Machine-learning estimates, not calculations

Within ML-r2SCAN+rVV10, P21212 Pd7Se4(010) on Pnma Ca2SiO4(100) (remark: this method failed a lab check: work of separation) is found to have a work of separation of 1.08 J/m².